Values estimated by a neural network for possibly hypothetical materials (not simulated directly)

With ML-r2SCAN+U and HSE06, we obtain for Ba₇ScNi₄S₁₄O₂ (P1̄) a static ε_r of 14.1.